A fitted model's guesses for materials that may not exist (not simulated directly):

1. Sc5HgS4 (Immm): ML-DFT (PBEsol) ρ(300 K) 38.7 uOhm cm
2. Ir2MnRu (I4/mmm): ML-DFT (PBEsol) ρ(300 K) 17.0 uOhm cm